Estimates, from a fitted model

# ML-estimated characteristic Debye temperature [K]; ML-estimated polycrystalline bulk modulus [GPa]; ML-estimated mean atomic volume [Å³]
Sr$_{2}$GeO$_{4}$ (strontium orthogermanate) 401 88 15.02
RhSbY 274 112 20.8
Mg$_{0.9}$In$_{0.1}$ 333 36.6 23.1
Nb$_{2}$AlC$_{0.95}$N$_{0.05}$ 560 180 14.36
Sn$_{3}$In 156 46.6 26.8
Sn$_{2}$MgGaSr$_{3}$ 239 37.0 31.1
AlNaS$_{2}$ 315 34.1 22.0
WSn$_{4}$Gd [#65] 230 82 23.2